Ba$_{5}$Sr$_{4}$Y$_{6}$Ni$_{45}$ (R$\bar{3}$m) was studied in ML-r²SCAN, where its B$_{0}$ equals 89 GPa.
Ga$_{3}$Sn$_{5}$Cl$_{19}$ (I4cm) was studied in ML-r²SCAN, where its average electron effective mass equals 2.63 m_0.
Within ML-r²SCAN, Ni$_{2}$Rh$_{4}$Al$_{5}$ (P2/m) is found to have an E$_{form}$ of -0.85 eV per atom.
Within ML-r²SCAN+rVV10 with HSE06 band edges, monolayer WSi2N4 on Ru(10-11) (remark: this method failed a lab check) is found to have an electron Schottky barrier of 0.61 eV.
a film of L12 Ni$_{3}$Si(111) on cubic GaAs(111)A, coincidence cell 2 was studied in ML-r²SCAN+rVV10 (remark: this method failed a lab check), where its work of separation equals 2.15 J m-2.
Within ML-r²SCAN, Pt$_{5}$Bi$_{2}$ (P4/mmm) is found to have a B$_{0}$ of 138 GPa.
Neutral $\mathrm{V_{O}}$ in Hg$_{2}$Ta$_{2}$O$_{7}$ (Fd$\bar{3}$m) (in the oxygen-rich limit) was studied in ML-r²SCANh, where its ΔE$_{f}$ equals 1.78 eV.
Y$_{3}$Ga$_{5}$ZrO$_{14}$ (Cmc2$_{1}$) was studied in ML-r²SCAN, where its electronic dielectric constant equals 3.73.
Within ML-r²SCAN+rVV10, ML arsenene/Ir(100) is found to have a work of adhesion W$_{adh}$ for rigid separation of 2.55 J m-2.
Within ML-r²SCAN+U, NiMn3F8 (P1) is found to have a predicted bandgap energy of 3.45 eV.
a Mg$_{5}$Ga$_{2}$/Si(110) stack was studied in ML-r²SCAN with HSE06 band edges (remark: this method failed a lab check), where its electron Schottky barrier equals 0.52 eV.
Within ML-r²SCAN, amorphous Ta$_{0.82}$Hf$_{0.09}$Mo$_{0.06}$W$_{0.03}$ (remark: a learned potential made the glass) is found to have a formation energy per atom of 0.19 eV per atom.
The (0 1 0) surface plane of Ba$_{10}$As$_{2}$Se$_{7}$ (P$\bar{1}$) was studied in ML-r²SCAN, where its IP equals 3.21 eV.
Interstitial H in CdBeTe2 (I-42d) was studied in an ML model of the study of a defect (r²SCAN, against HSE06's band edges) (remark: further charges may be stable), where its defect formation energy E$_{f}$ (E$_{F}$ at midgap, most favorable chemical potentials) equals 1.78 eV.
Neutral $\mathrm{V_{Zn}}$ in Sc$_{3}$Zn$_{2}$Si$_{4}$ (Cmcm) (in the zinc-rich limit) was studied in ML-r²SCAN, where its ΔE$_{f}$ equals 0.85 eV.
Within ML-RPBE, the (01-12) surface of V2O3 (R-3c) is found to have a DFT-RPBE adsorption energy E$_{ads}$ of H of 0.25 eV.
Within ML-r²SCAN+rVV10, a film of tetragonal VNi$_{3}$(001) on orthorhombic Mg$_{2}$SiO$_{4}$(100) (remark: this method failed a lab check) is found to have a work of separation of 1.48 J m-2.
Within ML-r²SCAN, amorphous Ni47Zr53 (remark: a learned potential made the glass) is found to have a density of 7.48 g/cm3.
Ba5Si2N6 (C2/c) was studied in ML-r²SCAN, where its predicted bandgap energy equals 1.55 eV.
The (311) surface of TiReAl (Pmma) was studied in ML-r²SCAN, where its surface energy per unit area equals 2.36 J m-2.
Within ML-r²SCAN, a single silicon impurity atom in hafnium metal (P6/mmm) is found to have an E$_{sol}$ relative to the pure solute element of -0.58 eV.
Within ML-r²SCAN+D4, the (101) surface of RaSiSe3 (Pnma) is found to have an IP of 4.98 eV.
K$_{5}$Na$_{2}$LiFe$_{8}$ (P2$_{1}$) was studied in ML-HSE, where its predicted bandgap energy equals 0.46 eV.
a film of TcOs on amorphous HfO$_{2}$ was studied in ML-r²SCAN (remark: a learned potential made the glass), where its work of adhesion W$_{ad}$ for rigid separation equals 2.49 J m-2.